Surrogate-model predictions

Crystal  Functional  Work of separation [J/m²]
ScAl3 (110)/FeB (001) stack  surrogate r2SCAN+rVV10  3.04
Pm-3m LaZn(100) on I4/m Ti5Se4(110)  surrogate r2SCAN+rVV10  1.54
LaCu2 (10-11)/TiSi2 (001) (Fddd) stack  surrogate r2SCAN+rVV10  2.57
CdZnTe2 (100) [zincblende (110)]/RbBr (100) stack  surrogate r2SCAN+rVV10  0.2